ML-r2SCAN predicts that HoNiCo (Pnma) has a modulus of hydrostatic compression of 111 GPa.